Estimated by a model fitted to DFT

rock-salt MgO (Fm-3m, No. 225), Ge–vacancy pair moving on the Mg sublattice, q = 0
functional: estimated r²SCAN
migration barrier: 2.56 eV

tetragonal ZrO2 (P4_2/nmc, No. 137), Ga diffusing interstitially, q = +1
functional: estimated HSE06
migration barrier: 1.56 eV

monoclinic HfO2 (P2_1/c, No. 14), In diffusing interstitially, q = +1
functional: estimated HSE06
migration barrier: 2.22 eV

wurtzite BeO (P6_3mc, No. 186), P diffusing interstitially, q = +1
functional: ML-r²SCAN
migration barrier: 1.56 eV

cuprite Cu2O (Pn-3m, No. 224), Ba diffusing interstitially, q = +2
functional: ML-HSE06
migration barrier: 0.5 eV

θ-Al2O3 (C2/m, No. 12), Se–vacancy pair moving on the O sublattice, q = 0
functional: ML-predicted HSE06
migration barrier: 4.38 eV

CdTe (F-43m), N migration by the vacancy mechanism, zinc-blende, on Te's site, paired with a vacancy of Te, charge -1
functional: ML-predicted r²SCAN
migration barrier: 1.86 eV

3C-SiC (F-43m, No. 216), Sr–vacancy pair moving on the Si sublattice, q = -4
functional: ML-predicted r²SCAN
migration barrier: 4.34 eV

wurtzite ZnO (P6_3mc, No. 186), Ru diffusing interstitially, q = +2
functional: surrogate r²SCAN
migration barrier: 1.33 eV

HfSiO4 (I41/amd), Se migration by the vacancy mechanism, zircon-type, on O's site, paired with a vacancy of O, charge 0
functional: surrogate r²SCAN
migration barrier: 4.1 eV

zinc-blende ZnSe (F-43m, No. 216), F diffusing interstitially, q = +1
functional: surrogate r²SCAN
migration barrier: 1.09 eV

YOF (R-3m), La migration by the interstitial mechanism, rhombohedral, charge +3
functional: surrogate r²SCAN
migration barrier: 2.47 eV

ordered ferroelectric Hf0.5Zr0.5O2 (Pc, No. 7), As diffusing interstitially, q = +3
functional: ML-predicted r²SCAN
migration barrier: 1.84 eV

bixbyite Y2O3 (Ia-3, No. 206), Nb–vacancy pair moving on the Y sublattice, q = -1
functional: surrogate HSE06
migration barrier: 3.28 eV

rock-salt TaC (Fm-3m, No. 225), Au–vacancy pair moving on the C sublattice
functional: ML-estimated r²SCAN
migration barrier: 3.83 eV

hexagonal La2O3 (P-3m1, No. 164), As–vacancy pair moving on the O sublattice, q = -1
functional: ML-r²SCAN
migration barrier: 2.06 eV

bixbyite Sc2O3 (Ia-3, No. 206), As–vacancy pair moving on the O sublattice, q = +3
functional: ML-predicted r²SCAN
migration barrier: 2.15 eV

zinc-blende ZnS (F-43m, No. 216), N diffusing interstitially, q = 0
functional: surrogate r²SCAN
migration barrier: 1.52 eV

orthorhombic Si2N2O (Cmc2_1, No. 36), Fe diffusing interstitially, q = +3
functional: surrogate r²SCAN
migration barrier: 0.76 eV

fluorite-type CaF2 (Fm-3m, No. 225), Te–vacancy pair moving on the F sublattice, q = 0
functional: ML-predicted r²SCAN
migration barrier: 2.34 eV

GeO2 (P3121), N migration by the vacancy mechanism, α-quartz, on O's site, paired with a vacancy of O, charge +3
functional: surrogate HSE06
migration barrier: 2.7 eV

zinc-blende BAs (F-43m, No. 216), Re diffusing interstitially, q = 0
functional: ML-predicted r²SCAN
migration barrier: 2.15 eV

WS2 (P63/mmc), Br migration by the interstitial mechanism, bulk 2H, charge -1
functional: estimated HSE06
migration barrier: 1.06 eV

bixbyite In2O3 (Ia-3, No. 206), W diffusing interstitially, q = +2
functional: estimated HSE06
migration barrier: 1.74 eV

wurtzite AlN (P6_3mc, No. 186), Sb diffusing interstitially, q = +3
functional: surrogate r²SCAN
migration barrier: 1.87 eV

rhombohedral TaLiO3 (R3c, No. 161), Mn diffusing interstitially, q = +2
functional: ML-predicted r²SCAN
migration barrier: 1.36 eV

ordered zinc-blende Si0.5Ge0.5 (F-43m, No. 216), Bi diffusing interstitially, q = +1
functional: surrogate HSE06
migration barrier: 1.46 eV

SrTiO3 (I4/mcm), Ni migration by the interstitial mechanism, tetragonal, charge +4
functional: ML-predicted r²SCAN
migration barrier: 2.18 eV

bcc W (Im-3m, No. 229), Y–vacancy pair moving on the W sublattice
functional: ML-r²SCAN
migration barrier: 2.13 eV

β-Ga2O3 (C2/m, No. 12), Pd diffusing interstitially, q = +4
functional: ML-r²SCAN
migration barrier: 1.36 eV

fluorite-type NiSi2 (Fm-3m, No. 225), Al–vacancy pair moving on the Si sublattice
functional: estimated r²SCAN
migration barrier: 1.75 eV

bulk 2H-WSe2 (P6_3/mmc, No. 194), Sn diffusing interstitially, q = 0
functional: ML-estimated HSE06
migration barrier: 1.18 eV